ML-r²SCAN+rVV10 predicts that ML TiS3 in contact with TiTe2 has an ideal work of separation (unrelaxed) of 0.29 J/m2.
ML-hybrid DFT (HSE06) predicts that amorphous Sr50Se43Ta7 oxide (remark: a learned potential made the glass) has a predicted band gap Eg including band-tail states of 4.59 eV.
ML-DFT (r2SCAN) gives the Al–Rh antisite pair in AlFe2LaO12Rh4 (P-1, triclinic) (charge: 0) a formation energy of a pair of neighbouring anti-site defects of 0.41 eV.
ML-DFT (r2SCAN) predicts that a neutral missing carbon atom (VC) in CEuNi (Pnma, orthorhombic) (carbon chemical potential at its upper limit) has a formation energy E_f of 1.26 eV.
ML-DFT (r2SCAN) predicts that Ca11Ga3N9S2 (P-1, triclinic) has a conduction-band effective mass of 0.37 mₑ.
ML-r²SCAN+rVV10 gives amorphous silicon boron aluminum barium oxynitride (B/(Si+B+Al+Ba) = 0.06, Al/(Si+B+Al+Ba) = 0.05, Ba/(Si+B+Al+Ba) = 0.05, N/(N+O) = 0.22) (remark: a learned potential made the glass) a formation energy E_f of -2.49 eV atom⁻¹.
ML-DFT (r2SCAN) predicts that BiCa2N3Sr (C2/m, monoclinic) has a bulk modulus of 50.7 GPa.
ML-DD-r²SCANH with spin-orbit coupling predicts that AsLa2NaS5Se2 (P-1, triclinic) has a predicted band-gap energy of 2.31 eV.
ML-r²SCAN+rVV10 gives the tetragonal NbAs(001)/cubic YH2(111) interface (remark: this method failed a lab check) a work of separation (WoS) of 2.60 J/m2.
ML-hybrid DFT (HSE06) gives nitrogen replacing sulfur (NS) in Ba3S7Sb2 (C2/c, monoclinic) (remark: further charges may be stable) a (1−/0) defect level above the top of the valence band of 1.76 eV.
ML-DFT (r2SCAN) gives the (110) AuFe2O surface (Ima2, orthorhombic) a workfunction of 4.56 eV.
ML-r²SCAN+rVV10 predicts that C6H6ClN3 (P21/c) has a conduction-band effective mass of 4.9 mₑ.
ML-TASK predicts that AlErH6 (R-3m, rhombohedral) (remark: 4f levels left out) has a predicted band-gap energy of 3.03 eV.
ML-r²SCAN+rVV10 predicts that the (001) Cu4GaLa4Ni3 surface (C2/m, monoclinic) has a surface formation energy of 1.06 J/m2.
ML-r²SCAN+rVV10 gives the cubic TiN(100)/tetragonal AgGaSe2(103) interface, fit 2 (remark: this method failed a lab check) a work of separation (WoS) of 0.92 J/m2.
ML-r²SCAN+rVV10 gives bilayer BaI2(H2O)2 (remark: this method failed a lab check) a reversible work of separation per unit interface area of 0.442 J/m2.